Estimates, from a fitted model

Columns: ML-estimated band gap [eV]; ML-estimated thermal conductivity [W/(m K)]; ML-estimated Young modulus [GPa]; ML-estimated static dielectric constant; ML-estimated Debye temperature θ_D [kelvins]
CuHgBr4 | 2.11, 0.70, 18.0, 8.4, 113
CoCeN₂ | 0.72, 9.8, 208, 29.2, 447
SrAg2SnS4 | 1.59, 0.63, 41.0, 12.8, 196
Na₂Ca₂Ge₂O₇ | 4.84, 2.72, 83, 8.7, 424
In2Se0.15Te2.85 | 1.04, 0.77, 31.1, 15.2, 157
CuInSe0.17S1.83 | 1.40, 3.32, 68, 11.3, 268
Cs₂RuF₆ | 2.17, 1.00, 24.5, 6.4, 174
Mg₃La₂C₅O₁₅F₂ | 6.62, 2.37, 112, 8.2, 489
SnSe₁.₉S₀.₁ | 1.22, 3.72, 46.5, 17.7, 182
Pb0.41Ge0.59Se | 0.81, 0.66, 39.8, 31.3, 174
LiIn0.3Bi0.7Se2 | 0.87, 0.67, 48.6, 55, 204
Sr₀.₇₅Cd₀.₂₅F₂ | 8.23, 2.21, 88, 7.9, 357
Mo(WO₄)₂ | 1.80, 5.7, 141, 24.3, 359
K₀.₆₈Na₀.₁₂Fe₁.₆Se₂ | 0.66, 1.73, 29.7, 12.2, 185
Pr2Ti3H18I12O12 | 1.87, 1.20, 23.3, 8.3, 182
Gd0.92Au0.08F2.9 | 5.46, 2.25, 96, 9.3, 322
Rb₂NaGdCl₆ | 5.82, 0.97, 27.0, 6.8, 200
Cu(BiO₃)₂ | 1.13, 6.3, 123, 18.2, 330
HRhBr | 2.17, 6.5, 44.7, 9.2, 203
Al₁.₅B₀.₅NiO₄ | 4.00, 4.98, 260, 8.8, 729
BaScCsSe₃ | 2.38, 0.93, 47.0, 13.2, 188
In₂FeS₃.₆₄Se₀.₃₆ [Fd-3m] | 1.35, 1.86, 66, 14.3, 268
VMo₃S₆ | 0.36, 5.5, 166, 15.3, 414
Al₀.₄Sm₁.₆O₃ | 5.47, 2.38, 164, 15.7, 414